Estimated by a model fitted to DFT

Formula & Case & Method & Remark & Result \\
\hline
zincblende BN & aluminum–indium complex (Al$_{B}$–In$_{B}$) & surrogate HSE06 & shallow levels aren't counted & charge-state transition level (+/0) referenced to the VBM 0.55 eV \\
ferroelectric orthorhombic HfO$_2$ & carbon–potassium complex (C$_{O}$–K$_{i}$) & ML-estimated HSE06 & shallow levels aren't counted & charge-state transition level (+/-) referenced to the VBM 2.97 eV \\
monoclinic Ga$_2$O$_3$ & boron–zinc complex (B$_{Ga}$–Zn$_{Ga}$) & ML-estimated HSE06 & shallow levels aren't counted & charge-state transition level (0/-) referenced to the VBM 1.25 eV \\
sapphire (Al$_2$O$_3$) & gallium–iodine complex (Ga$_{Al}$–I$_{O}$) & ML-estimated HSE06 & shallow levels aren't counted & charge-state transition level (2+/+) referenced to the VBM 0.71 eV \\
4H-SiC & strontium–oxygen complex (Sr$_{C}$–O$_{i}$) & ML-estimated HSE06 & shallow levels aren't counted & charge-state transition level (-/2-) referenced to the VBM 2.58 eV \\
Si & fluorine–silicon complex (F$_{i}$–Si$_{i}$) & ML-estimated HSE06 & shallow levels aren't counted & charge-state transition level (+/-) referenced to the VBM 0.96 eV \\
alpha-quartz SiO$_2$ & chromium–fluorine complex (Cr$_{i}$–F$_{i}$) & estimated HSE06 & shallow levels aren't counted & charge-state transition level (0/-) referenced to the VBM 5.94 eV \\